## a-Al–Y–O–N (39.5 at.% Al, 3.9 at.% Y, 39.6 at.% O and 17 at.% N)
ML-HSE06 results
remark: a learned potential made the glass
predicted band gap (tail states included): 3.98 eV

## fcc Au(100)/tetragonal LaOF(001), fit 3
ML-r2SCAN+rVV10 with HSE06 band edges results
remark: this method failed a lab check
φBn: 4.18 eV